| Compound | Space group | Theory | Hole mass [m_e] |
|---|---|---|---|
| Ge10H12N4O | P2/c | ML-r2SCAN+rVV10 | 1.50 |
| C6H6N2O2 | P2_1/c | ML-r²SCAN | 4.8 |
| LiCdInF6 | P4_2nm | ML-r²SCAN | 2.84 |
| Os4Al4Ge3 | P-4c2 | ML-r²SCAN | 0.53 |
| CsCuInO3 | Cmcm | ML-r²SCAN | 3.6 |
| CaTa4O11 | P-31m | ML-r²SCAN | 2.70 |
| Pt3O2Cl2 | Pnma | ML-r2SCAN+rVV10 | 1.25 |
| K2Ti(IO3)6 | R-3 | ML-r²SCAN | 4.9 |